Estimated by a model fitted to DFT

Formula, Functional, Remark, Work of separation [J/m²]
P6/mmm YSi2(10-10) on P-4m2 CdZnTe2(001) [zincblende (100)], surrogate r²SCAN+rVV10, this method failed a lab check: work of separation, 0.57
trigonal SrMg₂Sb₂(0001)/hexagonal SrIn₂P₂(0001), surrogate r²SCAN+rVV10, -, 1.02
hexagonal Ti₂GaC(0001)/cubic Cu₃VS₄(110), surrogate r²SCAN+rVV10, this method failed a lab check: work of separation, 2.84
SiO₂(001) [I-42d]/monoclinic ScNbO₄(11-1), surrogate r²SCAN+rVV10, -, 1.92
Im-3m W(110) on Pmc21 AlGaN2(100) [wurtzite (11-20)], surrogate r²SCAN+rVV10, this method failed a lab check: work of separation, 3.01
rhombohedral MoB₂(01-12)/cubic ScSb(100), surrogate r²SCAN+rVV10, -, 2.08
trigonal Ta₂C(10-10)/tetragonal TiAl₃(001), surrogate r²SCAN+rVV10, -, 5.28
B2 YAg(110)/tetragonal MgH₂(100), surrogate r²SCAN+rVV10, this method failed a lab check: work of separation, 1.31